Machine-learning estimates, not calculations

Q: What does estimated HSE06 give for V$_\text{Al}$-mediated W$_\text{Al}$ diffusion in corundum Al$_{2}$O$_{3}$ in R$\bar{3}$c (neutral charge state)?
A: The migration barrier is 2.97 eV.

Q: What does estimated r²SCAN give for vanadium interstitial migration in zinc blende ZnS in F$\bar{4}$3m (1+ charge state)?
A: The migration barrier is 1.05 eV.

Q: What does ML-predicted HSE06 give for V$_\text{As}$-mediated F$_\text{As}$ diffusion in AlAs (1+ charge state)?
A: The migration barrier is 2.59 eV.

Task: estimate the ML-predicted HSE06 result for vanadium interstitial migration in fluorite-type CaF$_{2}$ in Fm$\bar{3}$m (5+ charge state).
Answer: migration barrier 2.47 eV